1. Ag<sub>4</sub>SiP<sub>10</sub> in R3m: ML-DFT-r2SCAN imaginary part of the interband dielectric function at 2 eV 6.9
2. Zr4NiFe in P4/mcc: ML-DFT-r2SCAN imaginary part of the interband dielectric function at 2 eV 21.8
3. VMoPdAl in P4mm: ML-DFT-r2SCAN imaginary part of the interband dielectric function at 2 eV 30.5
4. BaAl3Ag9 in C2/m: ML-DFT-r2SCAN imaginary part of the interband dielectric function at 2 eV 13.2
5. Y<sub>6</sub>Sc<sub>3</sub>Be<sub>2</sub>O in Pmma: ML-DFT-r2SCAN imaginary part of the interband dielectric function at 2 eV 15.7
6. LaLiBN in P4/nmm: ML-DFT-r2SCAN imaginary part of the interband dielectric function at 2 eV 5.27
7. SrZn<sub>2</sub>Ga<sub>6</sub> in P4/mmm: ML-DFT-r2SCAN imaginary part of the interband dielectric function at 2 eV 30.8
8. Ca2InAu4Sb3 in P-4m2: ML-r2SCAN+rVV10 imaginary part of the interband dielectric function at 2 eV 19.0